Estimated by a model fitted to DFT

## cubic ThN(100) deposited on tetragonal Pd₄Se(110)
ML-estimated r2SCAN+rVV10 results
work of interfacial separation: 3.6 J m-2

## P6/mmm YB2(11-20) on I-42m Zr3GeO8(101)
ML-estimated r2SCAN+rVV10 results
remark: this method failed a lab check: work of separation
work of interfacial separation: 2.8 J m-2

## cubic ErMg(111) deposited on rhombohedral Sr₃P₂O₈(0001)
ML-estimated r2SCAN+rVV10 results
remark: this method failed a lab check: work of separation
work of interfacial separation: 1.5 J m-2

## P63/mcm Y5Si3(0001) on P63/mmc Tc(0001)
ML-estimated r2SCAN+rVV10 results
work of interfacial separation: 3.5 J m-2